Surrogate-model predictions

estimated r2SCAN+rVV10 run on rhombohedral Ni₃Se₂(01-12)/tetragonal Nb₅Te₄(100) stack finished: interface separation energy = 0.8 J m-2
estimated r2SCAN+rVV10 run on cubic Yb(111)/orthorhombic Ca₃AsN(100) stack (remark: this method failed a lab check: work of separation) finished: interface separation energy = 0.9 J m-2
estimated r2SCAN+rVV10 run on tetragonal CuMnAs(100)/trigonal SrZn₂As₂(0001) stack (remark: this method failed a lab check: work of separation) finished: interface separation energy = 1.3 J m-2
estimated r2SCAN+rVV10 run on hexagonal WN(0001)/ferroelectric orthorhombic ZrO₂(210) stack (remark: this method failed a lab check: work of separation) finished: interface separation energy = 2.1 J m-2
estimated r2SCAN+rVV10 run on P4/mmm CoPt(001) on P63/mmc NiAs(10-11) finished: interface separation energy = 4.3 J m-2
estimated r2SCAN+rVV10 run on hexagonal Cr₂AlC(0001)/orthorhombic BaSiN₂(010) stack (remark: this method failed a lab check: work of separation) finished: interface separation energy = 0.9 J m-2
estimated r2SCAN+rVV10 run on trigonal PtSe₂(0001)/cubic GaN(111)A stack (remark: this method failed a lab check: work of separation) finished: interface separation energy = 1.3 J m-2
estimated r2SCAN+rVV10 run on tetragonal TiH₂(112)/tetragonal SnO₂(110) stack (remark: this method failed a lab check: work of separation) finished: interface separation energy = 2.3 J m-2
estimated r2SCAN+rVV10 run on hexagonal ZrNi₃(0001)/tetragonal Cu₂HgSiTe₄(110) stack (remark: this method failed a lab check: work of separation) finished: interface separation energy = 2.2 J m-2
estimated r2SCAN+rVV10 run on hexagonal LiPd(0001)/rhombohedral In₆WO₁₂(0001) stack (remark: this method failed a lab check: work of separation) finished: interface separation energy = 2.7 J m-2
estimated r2SCAN+rVV10 run on C15 ZrW₂(110)/cubic BaS(100) stack (remark: this method failed a lab check: work of separation) finished: interface separation energy = 1.7 J m-2
estimated r2SCAN+rVV10 run on monoclinic Pt₃Si(10-1)/chalcopyrite AgAlTe₂(101) stack (remark: this method failed a lab check: work of separation) finished: interface separation energy = 1.4 J m-2
estimated r2SCAN+rVV10 run on P63/mmc AlTi4N3(0001) on Pmmn Cu3Al(100) finished: interface separation energy = 4.3 J m-2
estimated r2SCAN+rVV10 run on F-43m BN(110) on P-31m PbSb2O6(10-12) finished: interface separation energy = 1.4 J m-2
estimated r2SCAN+rVV10 run on orthorhombic PdGe(011)/tetragonal HfH₂(101) stack finished: interface separation energy = 2.2 J m-2
estimated r2SCAN+rVV10 run on rhombohedral BiI₃(01-12)/cubic Si(110) stack finished: interface separation energy = 1.1 J m-2